A fitted model's guesses for real and hypothetical materials (not first-principles results).

[ML-hybrid DFT (HSE06)] non-crystalline La0.67Si0.24Y0.09O1.178N0.295 (remark: a learned potential made the glass): predicted band gap including tail states = 3.93 eV
[ML-DFT (r2SCAN)] Nb6GaSn (Pm-3): predicted E_gap = 0.00 eV
[ML-r²SCAN+U] Ag2GaCrO4 (P-3m1): formation energy = -1.57 eV atom⁻¹
[ML-r²SCAN+rVV10 with HSE06 band edges] AgVO3·H2O (Pnma, #62), point defect Cl_O (remark: further charges may be stable): (+1/0) donor level above the valence band = 1.83 eV
[ML-r²SCAN+rVV10] non-crystalline 52.7Al2O3–36.6SiO2–10.7PbO (mol%) (remark: a learned potential made the glass): formation energy relative to the pure elements = -3.05 eV atom⁻¹
[ML-DFT (r2SCAN)] a-Co93P7 (remark: a learned potential made the glass): mass density (ρ) = 8.63 g/cc
[ML-DFT (r2SCAN)] Ca3MgTa4O16 (I41md, #109): bulk modulus = 132 GPa
[ML-r²SCANh] Ba7TiN6 (Pbcn, #60) (remark: without LO-TO splitting): highest Γ-point phonon frequency = 667 cm-1
[ML-r²SCAN with HSE06 band edges] RbLiBeF4 (P63, #173), point defect F_Be (remark: further charges may be stable): (+1/0) donor level above the valence band = 1.79 eV
[ML-r²SCAN+rVV10] Cu3NbS4 (100) on top of Zn3P2 (001) (remark: this method failed a lab check): interface separation energy = 0.91 J/m²
[ML-r²SCAN+rVV10 with HSE06 band edges] Ni (111)/ML SnO (remark: this method failed a lab check): n-type barrier height = 1.67 eV
[ML-DFT (r2SCAN)] CuMo–amorphous HfSiO4 interface (remark: a learned potential made the glass; this method failed a lab check): effective work function = 4.13 eV